## β-PbF<sub>2</sub>(111)/trigonal CaO<sub>2</sub>H<sub>2</sub>(0001) junction
ML-r2SCAN+rVV10 with HSE06 band edges results
valence band discontinuity ΔE<sub>v</sub> (positive if higher in PbF<sub>2</sub>): -0.47 eV